According to ML-r2SCAN, BaTaGe3 (#42) has a reflectance (dip in reflectance) of 44.4 %. According to ML-r2SCAN, ordered Sc3Al0.5Ga0.5 (#200) has a reflectance (dip in reflectance) of 40.1 %. According to ML-r2SCAN, Sc6AlZn3Au2 (Cmmm) has a reflectance (dip in reflectance) of 42.9 %. At the ML-r2SCAN level, Sr2MgGa2In3 (#8) shows a reflectance (dip in reflectance) of 59.1 %. According to ML-r2SCAN, Zr4Nb3Cr2In2W (#221) has a reflectance (dip in reflectance) of 51.1 %. According to ML-r2SCAN, Y2IrAl (#38) has a reflectance (dip in reflectance) of 47.1 %. At the ML-r2SCAN level, CaY2P2 (P4/mbm) shows a reflectance (dip in reflectance) of 30.8 %. According to ML-r2SCAN, Sc4FeCo3 (I4/mmm) has a reflectance (dip in reflectance) of 44.2 %. At the ML-r2SCAN level, cerium tetraboride (CeB4) (#127) shows a reflectance (dip in reflectance) of 38.4 %. According to ML-r2SCAN, La3PdIr2Sn3 (#21) has a reflectance (dip in reflectance) of 45.3 %. According to ML-r2SCAN+rVV10, Ca3Eu2Si5 (#2) has a reflectance (dip in reflectance) of 35.8 %. According to ML-r2SCAN, ZrIrIn5 (#123) has a reflectance (dip in reflectance) of 47.0 %. At the ML-r2SCAN level, LaGdAs2 (#166) shows a reflectance (dip in reflectance) of 32.5 %. According to ML-r2SCAN, Mn3Zn4Ga2 (C2/m) has a reflectance (dip in reflectance) of 49.3 %. According to ML-r2SCAN, YThGaSnRu2 (#115) has a reflectance (dip in reflectance) of 44.4 %. According to ML-r2SCAN, BaCu2SbAs (#129) has a reflectance (dip in reflectance) of 26.2 %. At the ML-r2SCAN level, La4Ni4Te3P4Rh4N (#189) shows a reflectance (dip in reflectance) of 40.5 %. At the ML-r2SCAN level, RhSiAl4 (#141) shows a reflectance (dip in reflectance) of 37.2 %. At the ML-r2SCAN level, ordered Zr2Al0.5In0.5Ru2 (#35) shows a reflectance (dip in reflectance) of 48.7 %. According to ML-r2SCAN, Gd3In16GaPd15 (#12) has a reflectance (dip in reflectance) of 49.8 %. At the ML-r2SCAN level, ScWC2 (#5) shows a reflectance (dip in reflectance) of 40.2 %. According to ML-r2SCAN, Ti2Cr9Ag (#123) has a reflectance (dip in reflectance) of 49.2 %. According to ML-r2SCAN, AgAsTeS (Pm) has a reflectance (dip in reflectance) of 45.3 %. According to ML-r2SCAN, ScZr3N2 (P-3m1) has a reflectance (dip in reflectance) of 37.0 %. At the ML-r2SCAN level, TiIrGa (#189) shows a reflectance (dip in reflectance) of 50.8 %. According to ML-r2SCAN, CoAu4 (I4/mmm) has a reflectance (dip in reflectance) of 53.2 %. According to ML-r2SCAN+rVV10, La4SnAs2Te (P2/m) has a reflectance (dip in reflectance) of 30.2 %. According to ML-r2SCAN, MgAlSc (#216) has a reflectance (dip in reflectance) of 47.1 %. According to ML-r2SCAN, Ti2Ni5Rh (#55) has a reflectance (dip in reflectance) of 62.6 %. According to ML-r2SCAN, La3Mg7Ir4 (#12) has a reflectance (dip in reflectance) of 53.0 %. According to ML-r2SCAN, Sc4In7Cu16Bi (P21) has a reflectance (dip in reflectance) of 54.0 %. According to ML-r2SCAN, LaSb2InSi (#44) has a reflectance (dip in reflectance) of 50.8 %.